Learned estimates of DFT results.

ML-r²SCAN predicts that Er2MgS4 (Pnma, no. 62) has a ν of 0.319.
ML-r²SCAN gives Ag3Mn2Cu2 (Immm) a ν of 0.349.